Surrogate-model predictions

Task: estimate the ML-estimated r2SCAN+rVV10 result for Pbcn FeAl3Si2(001) on Pm-3m SrTiO3(100) (remark: this method failed a lab check: work of separation).
Answer: ideal work of separation 1.75 J/m²

Q: What does ML-estimated r2SCAN+rVV10 give for Pm-3m ThTe(111) on Fm-3m Ir2P(110)?
A: The ideal work of separation is 3.5 J/m².

Q: What does ML-estimated r2SCAN+rVV10 give for Sr₃SiO(100) [Pnma] on a Sc₂O₃(110) [Ia3̄] substrate?
A: The ideal work of separation is 1.09 J/m².

Task: estimate the ML-estimated r2SCAN+rVV10 result for P42/mnm IrO2(110) on Pm-3m VIr3(111).
Answer: ideal work of separation 2.93 J/m²

Q: What does ML-estimated r2SCAN+rVV10 give for Pm-3m BaSnO3(100) on C2/m Gd3BiO3(100)?
A: The ideal work of separation is 1.73 J/m².

Task: estimate the ML-estimated r2SCAN+rVV10 result for I4/mcm Mo5Si3(101) on P-3m1 SrMg2Bi2(0001) (remark: this method failed a lab check: work of separation).
Answer: ideal work of separation 1.69 J/m²

Q: What does ML-estimated r2SCAN+rVV10 give for Ti₅Te₄(110) [I4/m] on a Ta(100) [Im3̄m] substrate?
A: The ideal work of separation is 2.01 J/m².

Q: What does ML-estimated r2SCAN+rVV10 give for Fe₂B(211) [I4/mcm] on an Y₂C(101̄4) [R3̄m] substrate?
A: The ideal work of separation is 3.14 J/m².

Q: What does ML-estimated r2SCAN+rVV10 give for Ti(0001) [P6₃/mmc] on a PbI₂(0001) [P6₃mc] substrate (remark: this method failed a lab check: work of separation)?
A: The ideal work of separation is 1.49 J/m².

Q: What does ML-estimated r2SCAN+rVV10 give for P63/mmc Cr2AlC(10-10) on P4mm PbTiO3(210) (remark: this method failed a lab check: work of separation)?
A: The ideal work of separation is 1.53 J/m².

Q: What does ML-estimated r2SCAN+rVV10 give for the interface between Rh(001) and S-terminated Ti₂SC(0001) (211 MAX structure) (remark: this method has passed no lab check, and failed one on pairs that react)?
A: The ideal work of separation is 2.79 J/m².

Task: estimate the ML-estimated r2SCAN+rVV10 result for PtSb(101̄1) [P6₃/mmc] on an IrO₂(110) [P4₂/mnm] substrate.
Answer: ideal work of separation 1.94 J/m²